According to ML-r²SCAN, SnZn3Zr2 [Fmmm] has a minimum plasma frequency of 2.4 eV.

According to ML-r²SCAN, Ti2GaSrN4 [Cmcm] has a minimum plasma frequency of 0.9 eV.

At the ML-r²SCAN level, Co5Ho2La10Si9 [P-4n2] shows a minimum plasma frequency of 0.9 eV.

At the ML-r²SCAN level, HfTi2B6 [P6/mmm] shows a minimum plasma frequency of 3.9 eV.

At the ML-r²SCAN level, CaGa2Ge2Pt [Pmma] shows a minimum plasma frequency of 2.6 eV.

According to ML-r²SCAN, Sc8Rh4Zn [I4/mmm] has a minimum plasma frequency of 2.2 eV.

At the ML-r²SCAN level, Ga4BeCuIr6 [P4mm] shows a minimum plasma frequency of 4.6 eV.

At the ML-r²SCAN level, Ca8P2Fe [Cm] shows a minimum plasma frequency of 0.8 eV.

According to ML-r²SCAN, WAmN3 [C2/c] has a minimum plasma frequency of 0.4 eV.

At the ML-r²SCAN level, UScLi2S4 [P2/m] shows a minimum plasma frequency of 0.4 eV.

According to ML-r²SCAN, Sc2Y4O [I4/mmm] has a minimum plasma frequency of 1.6 eV.

At the ML-r²SCAN level, Be4GeSi [C2/c] shows a minimum plasma frequency of 2.7 eV.

According to ML-r²SCAN, CuMn3 [P-1] has a minimum plasma frequency of 2.1 eV.

At the ML-r2SCAN+rVV10 level, Ga3BiY8Te4 [R-3m] shows a minimum plasma frequency of 1.6 eV.

At the ML-r²SCAN level, Pt5Cu6Au [Cmmm] shows a minimum plasma frequency of 5.6 eV.

According to ML-r²SCAN, HfMnSi2 [Pmc21] has a minimum plasma frequency of 1.6 eV.